Surrogate-model predictions

[ML-estimated r²SCAN+rVV10] CuS2 (110)/ZnSe (110) (remark: this method failed a lab check: work of separation): work of interfacial separation = 0.7 J/m²
[ML-estimated r²SCAN+rVV10] Al3Sc (111)/NaCl (110) interface (remark: this method failed a lab check: a work of adhesion's change between two substrates): work of separation (WoS) = 0.4 J/m²
[ML-estimated r²SCAN+rVV10] Zn (0001)/B-terminated ZrB2 (0001) interface (remark: this method has passed no lab check, and failed one on pairs that react): work of separation (WoS) = 2.6 J/m²
[ML-estimated r²SCAN+rVV10] Os (0001)/TaGe2 (0001): work of interfacial separation = 4.4 J/m²
[ML-estimated r²SCAN+rVV10] LaRh (001)/YB6 (110): work of interfacial separation = 3.7 J/m²
[ML-estimated r²SCAN+rVV10] TaN (11-20) [P-62m]/MgPd (100): work of interfacial separation = 2.6 J/m²
[ML-estimated r²SCAN+rVV10] Pm-3m BaZrO3(110) on Fm-3m Li2S(110): work of interfacial separation = 1.2 J/m²
[ML-estimated r²SCAN+rVV10] Mo5Si3 (100)/BaCl2 (100) (remark: this method failed a lab check: work of separation): work of interfacial separation = 1 J/m²
[ML-estimated r²SCAN+rVV10] I4/mmm Gd2BiO2(001) on P6/mmm AlB2(10-12): work of interfacial separation = 2.8 J/m²
[ML-estimated r²SCAN+rVV10] P63/mmc Lu(0001) on Cc Cu2SiS3(010) (remark: this method failed a lab check: work of separation): work of interfacial separation = 2.8 J/m²
[ML-estimated r²SCAN+rVV10] RuAl (110)/LaInO3 (001) interface (remark: this method failed a lab check: a work of adhesion's change between two substrates): work of separation (WoS) = 2.2 J/m²
[ML-estimated r²SCAN+rVV10] Zr2Si (001)/V3B4 (001): work of interfacial separation = 5.3 J/m²
[ML-estimated r²SCAN+rVV10] Y2C (0001)/Nb3Au (100): work of interfacial separation = 2.9 J/m²
[ML-estimated r²SCAN+rVV10] β-Co (100)/Co2Si (001): work of interfacial separation = 4.4 J/m²
[ML-estimated r²SCAN+rVV10] Au (111)/ZrRh3 (111): work of interfacial separation = 3.4 J/m²
[ML-estimated r²SCAN+rVV10] Pt2Si (101)/RbYS2 (0001) (remark: this method failed a lab check: work of separation): work of interfacial separation = 0.4 J/m²